About these data: all values are estimated by a machine-learned model of the named method and are neither calculated nor measured. Some random noise has been added.

With surrogate r2SCAN, the segregation energy (best interface site versus semiconductor bulk, negative values favour pile-up) for the amorphous Si0.7Ge0.3O2/Si(001) heterointerface hosting Ga substituting for Si (remark: an idealized interface; a learned potential made the glass) is -0.75 eV.
In the surrogate r2SCAN description of Zn on Si(111) with a substitutional B atom at the interface (remark: an idealized interface), the segregation energy (dopant energy at the best interface site minus that inside the semiconductor) is about -0.3 eV.
Surrogate r2SCAN dopant segregation energy for the Hf2Cu/Ge(001) heterointerface hosting substitutional Mg on the Ge site (remark: an idealized interface): -2.31 eV.
In the surrogate r2SCAN description of B occupying one Si site in the interfacial region of LaIr2 (relaxed from COD 2310884)/Si(110) (remark: an idealized interface), the bulk-to-interface transfer energy (dopant energy at the best interface site minus that in the semiconductor) is -0.41 eV.
Surrogate r2SCAN predicts the best-site segregation energy (interface minus semiconductor interior) for an interstitial Au atom in the interfacial region of amorphous SiO2/Ge(001) (remark: an idealized interface; a learned potential made the glass) to be about -2.0 eV.
Checked the surrogate r2SCAN interface segregation energy (lowest-energy interface site minus semiconductor bulk site) for Hf3Rh5 (relaxed from COD 1523697) on Ge(001) with the Nb interstitial at the interface (remark: an idealized interface) and got -2.96 eV.
For the N interstitial at an interface site in the HfGe/Si(111) stack (remark: an idealized interface), we find the surrogate r2SCAN solute segregation energy (energy with the dopant at its preferred interface site less that with it in the semiconductor) to be -1.6 eV.
Method: surrogate r2SCAN; property: segregation energy (negative when the best interface site is more stable than a site inside the semiconductor); structure: a single Cu interstitial located at the Si(111)/NbCr2 boundary (remark: an idealized interface); value: about -1.64 eV.
The segregation energy per atom (most stable interface position minus a position inside the semiconductor) that surrogate r2SCAN assigns to interstitial Cl at the junction of CaGe (CrB type) and Si(001) (remark: an idealized interface) is -5.1 eV.
Note that the surrogate r2SCAN energy of segregation (dopant at the optimal interface site minus dopant in the semiconductor) for an extra C atom between lattice sites located at the Si(001)/Os boundary (remark: an idealized interface) is -2.88 eV.
For a system consisting of a single W interstitial at the interface between TaRh3 and Si(110) (remark: an idealized interface), the surrogate r2SCAN dopant segregation energy is -2.1 eV.
The surrogate r2SCAN number for the segregation energy (energy change on moving the dopant from inside the semiconductor to its most stable interface site) of S at an interstitial site at the ErSi (CrB type)/Ge(110) interface (remark: an idealized interface) is -2.8 eV.
With the surrogate r2SCAN functional, the segregation energy (best interface site versus semiconductor bulk, negative values favour pile-up) for the B_i defect where LaSi (FeB type) meets Ge(110) (remark: an idealized interface) works out to -1.7 eV.
In the surrogate r2SCAN description of the Mn_i defect at the interface that Si(001) forms with ZrRh3 (relaxed from COD 1539035) (remark: an idealized interface), the segregation energy (dopant energy at the best interface site minus that inside the semiconductor) is about -2.28 eV.
